Estimated by a model fitted to DFT

Formula	Theory	Remark	Work of separation [J/m^2]
HfO<sub>2</sub>(100) (Pca2<sub>1</sub>) on monoclinic Cu<sub>2</sub>GeS<sub>3</sub>(010)	ML-r²SCAN+rVV10	-	0.85
hexagonal C(0001) on orthorhombic YGe(001)	ML-r²SCAN+rVV10	-	0.57
Pm-3m MgAu(100) on Pm-3m BaMoO3(100)	ML-r²SCAN+rVV10	-	1.78
hexagonal TaSi<sub>2</sub>(0001) on monoclinic Sc<sub>2</sub>Si<sub>2</sub>O<sub>7</sub>(010)	ML-r²SCAN+rVV10	this method failed a lab check: work of separation	1.7
Pm-3m VTc(100) on F-43m InAs(110)	ML-r²SCAN+rVV10	this method failed a lab check: work of separation	2.83
hexagonal CoSn(0001) on tetragonal ThSiO<sub>4</sub>(110)	ML-r²SCAN+rVV10	this method failed a lab check: work of separation	0.98
tetragonal Mo<sub>2</sub>B(001) on orthorhombic CoB(210)	ML-r²SCAN+rVV10	-	5.19
cubic Au(110) on hexagonal HfB<sub>2</sub>(11-20)	ML-r²SCAN+rVV10	-	3.11
I-42d SiO2(001) on P-3m1 SrMg2N2(10-11)	ML-r²SCAN+rVV10	-	2.38
trigonal ZrS<sub>2</sub>(0001) on orthorhombic Ag<sub>2</sub>GeS<sub>3</sub>(100)	ML-r²SCAN+rVV10	-	0.26
cubic BaNbO<sub>3</sub>(100) on cubic Li(111)	ML-r²SCAN+rVV10	-	1.49
Fd-3m LaPt2(100) on Pm-3m KMgF3(100)	ML-r²SCAN+rVV10	this method failed a lab check: work of separation	1.43
tetragonal PaAs<sub>2</sub>(001) on rhombohedral B<sub>13</sub>C<sub>2</sub>(0001)	ML-r²SCAN+rVV10	-	2.25
trigonal ZrTe<sub>2</sub>(0001) on cubic Si(111)	ML-r²SCAN+rVV10	this method failed a lab check: work of separation	1.2
tetragonal TaRu(110) on hexagonal AgCoO<sub>2</sub>(0001)	ML-r²SCAN+rVV10	this method failed a lab check: work of separation	2.73
monoclinic Ta<sub>6</sub>S(100) on orthorhombic ZnSiN<sub>2</sub>(010)	ML-r²SCAN+rVV10	this method failed a lab check: work of separation	3.05
P63/mmc Nb2AlC(10-10) on I41/amd ZrSiO4(110)	ML-r²SCAN+rVV10	this method failed a lab check: work of separation	1.11
cubic BAs(100) on TiO<sub>2</sub>(110) (P4<sub>2</sub>/mnm)	ML-r²SCAN+rVV10	-	0.94
cubic Cu(100) on cubic LaBi(100)	ML-r²SCAN+rVV10	-	1.67
Fm-3m ZrC(100) on P4/mmm TaRu(111)	ML-r²SCAN+rVV10	-	3.29
Pm-3m LaPd3(110) on P63/mmc SrAgP(10-10)	ML-r²SCAN+rVV10	this method failed a lab check: work of separation	1.68
orthorhombic CaPtO<sub>3</sub>(110) on monoclinic InTaO<sub>4</sub>(110)	ML-r²SCAN+rVV10	-	2.77
W(110) (Pm-3n) on monoclinic Nb<sub>2</sub>Se(001)	ML-r²SCAN+rVV10	-	2.95
cubic RuSi(100) on cubic NaI(100)	ML-r²SCAN+rVV10	-	0.96
cubic Ir(111) on orthorhombic MoO<sub>3</sub>(100)	ML-r²SCAN+rVV10	this method failed a lab check: work of separation	1.09
tetragonal YSi<sub>2</sub>(101) on monoclinic GdTaO<sub>4</sub>(001)	ML-r²SCAN+rVV10	this method failed a lab check: work of separation	1.14
hexagonal NbSi<sub>2</sub>(10-10) on cubic TiC(100)	ML-r²SCAN+rVV10	-	2.64
orthorhombic BaTiO<sub>3</sub>(100) on tetragonal CdSiAs<sub>2</sub>(101)	ML-r²SCAN+rVV10	-	0.47
tetragonal TaTe<sub>4</sub>(100) on monoclinic Ni<sub>5</sub>Ge<sub>3</sub>(100)	ML-r²SCAN+rVV10	-	1.72
P4/mbm Hf3Si2(110) on P-31m SrSb2O6(10-11)	ML-r²SCAN+rVV10	this method failed a lab check: work of separation	4.26
rhombohedral Ni<sub>3</sub>Se<sub>2</sub>(01-12) on orthorhombic Si<sub>2</sub>CN<sub>4</sub>(100)	ML-r²SCAN+rVV10	this method failed a lab check: work of separation	0.52
cubic Co<sub>2</sub>MnSi(111) on orthorhombic Ga(001)	ML-r²SCAN+rVV10	-	3.54